Estimates, from a fitted model

For each compound: ML-estimated room-temperature thermal conductivity [W/(cm K)]; ML-estimated Debye temperature [K]; ML-estimated formation enthalpy per atom [eV/atom]; ML-estimated Young's modulus [GPa]
GeO₆S₂, 0.0476 320 -1.4 44.8
AgInSe₃Sn, 0.00420 180 -0.44 43.9
MnSbTa (Pnma, no. 62), 0.097 270 -0.22 153
F₁₅FeGe₂Mg₂, 0.0320 420 -3.0 77
Au₂S₇Ti₂, 0.0214 220 -0.8 51
LiY(SO4)2, 0.0303 440 -2.3 79
Ba₃Mo₂O₂₁W₆, 0.0302 350 -2.4 142
Ba2TbRuO6, 0.0293 410 -2.8 185
SrPd9P5, 0.120 250 -0.68 111
Cs₂F₆NaSm, 0.0100 250 -3.6 47.0
GdLiMo₂O₈, 0.0263 340 -2.5 82
Na3CeSb2 (P-3m1), 0.0146 230 -0.78 47.5
Ge₂Pr₅Sb₂, 0.0185 230 -1.1 83
Al₀.₈₆In₀.₁₄P (F4̄3m, no. 216), 0.181 470 -0.72 115
CdO₆SeW, 0.0170 270 -1.6 71
HoBSe3, 0.0165 230 -1.2 62